1. Mn7Cd4CuI12Cl12 (C2/m): ML-r²SCAN+U+rVV10 distance to the next conduction band of its spin 0.43 eV